Estimates for ideal, clean interfaces

compound & functional & remark & result \\
\hline
hexagonal La (0001) on HoTl (100) & surrogate r2SCAN+rVV10 & - & ideal work of separation (W$_{sep}$) 2.3 J/m^2 \\
In (101) on Pd$_{3}$Te$_{2}$ (021) & surrogate r2SCAN+rVV10 & - & ideal work of separation (W$_{sep}$) 1.8 J/m^2 \\
Mo$_{2}$C (101) on NbSe$_{2}$ (0001) & surrogate r2SCAN+rVV10 & - & ideal work of separation (W$_{sep}$) 2.4 J/m^2 \\
Fm-3m DyH2(111) on I-42d CuInTe2(001) & surrogate r2SCAN+rVV10 & this method failed a lab check: work of separation & ideal work of separation (W$_{sep}$) 1.2 J/m^2 \\
CoPt (101) on TaSe$_{3}$ (10-1) & surrogate r2SCAN+rVV10 & - & ideal work of separation (W$_{sep}$) 0.9 J/m^2 \\
TiAl (101)/Ti-terminated 312 MAX-type Ti$_{3}$SiC$_{2}$ (0001) interface & surrogate r2SCAN+rVV10 & this method has passed no lab check, and failed one on pairs that react & separation work 3.9 J/m^2 \\
Sr$_{2}$Ta$_{2}$O$_{7}$ (010) on BaSnO$_{3}$ (100) & surrogate r2SCAN+rVV10 & - & ideal work of separation (W$_{sep}$) 1.2 J/m^2 \\
Nd (0001) on β-W (111) & surrogate r2SCAN+rVV10 & - & ideal work of separation (W$_{sep}$) 3.7 J/m^2 \\
P42/mnm RuO2(110) on Fm-3m CdF2(110) & surrogate r2SCAN+rVV10 & this method failed a lab check: work of separation & ideal work of separation (W$_{sep}$) 1.1 J/m^2 \\
Pt$_{2}$Ge (10-10) on TiB (210) & surrogate r2SCAN+rVV10 & - & ideal work of separation (W$_{sep}$) 4.3 J/m^2 \\
Sr$_{2}$Si (100) on MgO (100) & surrogate r2SCAN+rVV10 & - & ideal work of separation (W$_{sep}$) 0.4 J/m^2 \\
P21/c TaON(100) on I41/a CaMoO4(001) & surrogate r2SCAN+rVV10 & - & ideal work of separation (W$_{sep}$) 2 J/m^2 \\
CuTe (001) on CaAgAs (10-10) & surrogate r2SCAN+rVV10 & this method failed a lab check: work of separation & ideal work of separation (W$_{sep}$) 0.7 J/m^2 \\
Rh (001)/rutile-type MgF$_{2}$ (101) interface & surrogate r2SCAN+rVV10 & this method failed a lab check: a work of adhesion's change between two substrates & separation work 0.8 J/m^2 \\
Ta$_{4}$AlC$_{3}$ (0001) on KLaO$_{2}$ (10-14) & surrogate r2SCAN+rVV10 & this method failed a lab check: work of separation & ideal work of separation (W$_{sep}$) 0.9 J/m^2 \\
V$_{3}$Sn (100) on ZrN (100) & surrogate r2SCAN+rVV10 & - & ideal work of separation (W$_{sep}$) 3 J/m^2 \\